Please note that all values here are machine-learned estimates of the indicated method's results, not actual calculations or measurements. Some random noise has been added.

This section concerns Ni(111) on Ti-ended 312 MAX-type Ti3AlC2(0001) with an amount of S equivalent to 2/3 ML where the two meet (remark: this method has passed no lab check, and failed one on pairs that react), whose relaxed work of separation (impurity left on the energetically preferred surface) in surrogate r2SCAN+rVV10 is 2.8 J/m2.
In the surrogate r2SCAN description of the N_Si substitutional defect placed at the V3Ir-on-Si(001) interface (remark: an idealized interface), the bulk-to-interface transfer energy (dopant energy at the best interface site minus that in the semiconductor) is -2.3 eV.
Method: surrogate HSE06; property: pair binding energy; structure: a pair of adjacent defects in silicon comprising the F_i defect and one Al atom in place of a host Si atom (remark: all defects neutral); value: 1.16 eV.
This section concerns an extra Al atom between lattice sites at the Ni3Ge/Si(110) interface (remark: an idealized interface), whose segregation energy (minimum dopant energy over interface sites minus its energy within the semiconductor) in surrogate r2SCAN is -2.77 eV.
Based on surrogate r2SCAN+rVV10, the impurity-modified work of separation for Os(0001) on monoclinic tungsten trioxide-type WO3(001) with C at a dose of 2.8e14 cm^-2 trapped beneath the film (remark: this method failed a lab check: a work of adhesion's change between two substrates) is estimated at about 1.0 J/m2.
For the neutral-state binding energy for the first-neighbour pair formed by Bi on a host lattice site and the Mn interstitial in Si, the surrogate HSE06 value is 0.1 eV.
For reference, the surrogate HSE06 interstitial detachment energy (cost of moving the added interstitial far from the cluster, all species neutral) for a single Si3V defect in Ge (Fd-3m) with Li at an interstitial site attached is about 1.2 eV.
Estimated bulk-to-interface transfer energy (dopant energy at the best interface site minus that in the semiconductor) for substitutional Be at an interface site in the ErS/SiGe(110) stack (remark: an idealized interface) (surrogate r2SCAN): -0.8 eV.
Density functional theory with surrogate HSE06 puts the pair stabilization energy (energy saved by combining two neutral defects into a neutral complex) for a pair of adjacent defects in α-Al2O3 comprising a single Cl atom replacing O and interstitial S at about 3.68 eV.
What does surrogate r2SCAN give for the bulk-to-interface segregation energy of the Se_Si substitutional defect at the buried interface of Ni2In3-covered Si(001) (remark: an idealized interface)? -1.8 eV.
In the case of Pt at an interstitial site bound to a vacancy decorated with four As on adjacent substitutional sites in silicon (remark: all defects neutral), the binding energy of the added interstitial from surrogate HSE06 is 2.17 eV.
The surrogate HSE06 result for the complex binding energy (sum of the two neutral formation energies minus that of the neutral pair) of N substituting for Si directly beside Li at a site normally held by Ge in SiGe, ordered as zinc blende (the real alloy is random) is 2.92 eV.
